Machine-learning estimates, not calculations

HfB12(100) [Fm-3m] on Cu3TaS4(110) [P-43m]
functional: ML-predicted r2SCAN+rVV10
remark: this method failed a lab check: work of separation
work of separation W_sep: 1.24 J/m2

CaTi2O4(001) [Cmcm] on TaP(103) [I41md]
functional: ML-predicted r2SCAN+rVV10
work of separation W_sep: 1.64 J/m2

P63/mmc Ti(0001) on R-3m Sr2NI(0001)
functional: ML-predicted r2SCAN+rVV10
remark: this method failed a lab check: work of separation
work of separation W_sep: 0.85 J/m2

RuP2(010) [Pnnm] on CsCuO(110) [Cmcm]
functional: ML-predicted r2SCAN+rVV10
work of separation W_sep: 0.48 J/m2

SrSn2As2(0001) [R-3m] on Ta2N(11-2-1) [P-31m]
functional: ML-predicted r2SCAN+rVV10
work of separation W_sep: 1.42 J/m2

CrB4(001) [Pnnm] on ZnTe(110) [F-43m]
functional: ML-predicted r2SCAN+rVV10
remark: this method failed a lab check: work of separation
work of separation W_sep: 1.18 J/m2

Mg4Ta2O9(0001) [P-3c1] on Na2Te(111) [Fm-3m]
functional: ML-predicted r2SCAN+rVV10
work of separation W_sep: 1.27 J/m2

Bi2O3(010)–Sb(0001) interface
functional: ML-predicted r2SCAN+rVV10
remark: this method failed a lab check: a work of adhesion's change between two substrates
work of separation W_sep: 0.27 J/m2

Co2B(101) [I4/mcm] on ZrH2(112) [I4/mmm]
functional: ML-predicted r2SCAN+rVV10
work of separation W_sep: 3.66 J/m2

LaH2(111) [Fm-3m] on Co2MnSi(111) [Fm-3m]
functional: ML-predicted r2SCAN+rVV10
work of separation W_sep: 3.3 J/m2

TaRu(110) [P4/mmm] on CdS(10-10) [P63mc]
functional: ML-predicted r2SCAN+rVV10
remark: this method failed a lab check: work of separation
work of separation W_sep: 2 J/m2

Ir(110) [Fm-3m] on K3Bi(0001) [P63/mmc]
functional: ML-predicted r2SCAN+rVV10
remark: this method failed a lab check: work of separation
work of separation W_sep: 1.5 J/m2

PaAs(100) [Fm-3m] on ZnTe(100) [F-43m]
functional: ML-predicted r2SCAN+rVV10
remark: this method failed a lab check: work of separation
work of separation W_sep: 0.77 J/m2

Pm-3m LaSn3(100) on Pnma Ni2Si(001)
functional: ML-predicted r2SCAN+rVV10
work of separation W_sep: 2.5 J/m2

Co(10-10) [P63/mmc] on TiSi(110) [Pnma]
functional: ML-predicted r2SCAN+rVV10
work of separation W_sep: 3.42 J/m2

CoSn(20-21) [P6/mmm] on Mo3Ge(100) [Pm-3n]
functional: ML-predicted r2SCAN+rVV10
work of separation W_sep: 3.51 J/m2

InTe(100) [Fm-3m] on PbTiO3(100) [Pm-3m]
functional: ML-predicted r2SCAN+rVV10
remark: this method failed a lab check: work of separation
work of separation W_sep: 0.56 J/m2

K(110) on SrHfO3(001) (orthorhombic perovskite structure)
functional: ML-predicted r2SCAN+rVV10
remark: this method failed a lab check: a work of adhesion's change between two substrates
work of separation W_sep: 0.57 J/m2

P4/nmm TmOI(001) on R-3m KLaO2(10-14)
functional: ML-predicted r2SCAN+rVV10
work of separation W_sep: 0.36 J/m2

P63/mmc CuS(0001) on Pm-3m NdB6(111)
functional: ML-predicted r2SCAN+rVV10
work of separation W_sep: 1.34 J/m2

WB2(0001) [P63/mmc] on CuGaS2(101) [I-42d]
functional: ML-predicted r2SCAN+rVV10
remark: this method failed a lab check: work of separation
work of separation W_sep: 2.7 J/m2

HfC(100) [Fm-3m] on LaInO3(001) [Pnma]
functional: ML-predicted r2SCAN+rVV10
remark: this method failed a lab check: work of separation
work of separation W_sep: 2.13 J/m2

I4/mmm SrGa4(112) on I4/mcm SrS2(001)
functional: ML-predicted r2SCAN+rVV10
remark: this method failed a lab check: work of separation
work of separation W_sep: 1.77 J/m2

SrO(100) [Fm-3m] on BaSe3(001) [P-421m]
functional: ML-predicted r2SCAN+rVV10
work of separation W_sep: 0.41 J/m2